Output of a DFT surrogate for materials that may not exist:

When Ag2HgSnTeSe3 (P-1, #2) is calculated with ML-r2SCAN meta-GGA, the effective mass of a hole (m*_h) is 0.68 m_e.
When CsSr3CaYAs4 (Pmn21, #31) is calculated with ML-r2SCAN meta-GGA, the effective mass of a hole (m*_h) is 1.05 m_e.
We ran ML-r2SCAN+rVV10 on Ba9Sr3Ge4S16 (P1, #1) and found that its effective mass of a hole (m*_h) is 3.8 m_e.
When Ba3Ca4Zn2O9 (P2/m, #10) is calculated with ML-r2SCAN meta-GGA, the effective mass of a hole (m*_h) is 3.19 m_e.
When MnTi(PO4)2 (R3, #146) is calculated with ML-r2SCAN+U, the effective mass of a hole (m*_h) is 18.7 m_e.
We ran ML-r2SCAN meta-GGA on InAl2As3 (Pban) and found that its effective mass of a hole (m*_h) is 0.54 m_e.
When ZnCd2Si3Ag6Se12 (P-1, #2) is calculated with ML-HSE06 with spin-orbit coupling where it matters, averaged at 300 K, over all directions, the HSE06 mean hole effective mass m_h* is 1.22 m_e.
We ran ML-r2SCAN+U on FeHgW2O4F8 (R3m, #160) and found that its effective mass of a hole (m*_h) is 23.4 m_e.